Values estimated by a neural network for materials that may not exist (not first-principles results)

compound  symmetry  functional  phonon-limited resistivity at 300 K [μΩ cm]
InTiMg2B8  P6/mmm  ML-PBEsol  8.3